Learned estimates of DFT results for possibly hypothetical materials (not calculations)

With ML-r²SCAN, we obtain for Ta₄Ag in C2/m, #12 a K0 of 180 GPa. With ML-r²SCAN, we obtain for Ba₂AgSnF₉ in C2/m, #12 an electron effective mass of 0.7 m_0.